# A fitted model's guesses for known or invented materials

When MgO(100) (Fm-3m) covered by MgI2(01-11) (P-3m1) is calculated with ML-r2SCAN+rVV10 with HSE06 band edges, the valence offset (film less substrate) is 0.29 eV.